Surrogate-model predictions

formula & space group & functional & magnetic moment [μB per atom] \\
\hline
Y12V6Co6Ru5Pt2 & Im-3 & ML-r²SCAN & 0.00 \\
aluminum nitride (Al$_{3}$N$_{2}$) & C2/m & ML-r²SCAN & 0.00 \\
platinum zinc sulfide (PtZn$_{2}$S$_{4}$) & C2/m & ML-r2SCAN+rVV10 & 0.00 \\
CaTi$_{8}$Sn$_{3}$Te$_{6}$S$_{4}$ & Cm & ML-r2SCAN+D4 & 0.00 \\
TiScGa3 & I4mm & ML-r²SCAN & 0.00 \\
tin tungsten selenide (SnW$_{2}$Se$_{6}$) & I4mm & ML-r2SCAN+rVV10 & 0.00 \\
Sc8Ag4Ga3Sn & Pm-3m & ML-r²SCAN & 0.00 \\
ScTi$_{5}$Ru$_{6}$ intermetallic & Immm & ML-r²SCAN & 0.00 \\
HfSi$_{10}$Sn$_{5}$S$_{32}$ & Pnma & ML-r2SCANh & 0.00 \\
NpBi$_{2}$Br$_{6}$Cl$_{5}$ & C2/m & ML-HSE06 & 0.02 \\
Cr2CuAs2 & P3m1 & ML-r2SCAN+rVV10 & 0.80 \\
Ge$_{3}$MoS$_{6}$ & P$\bar{1}$ & ML-r2SCAN+rVV10 & 0.00 \\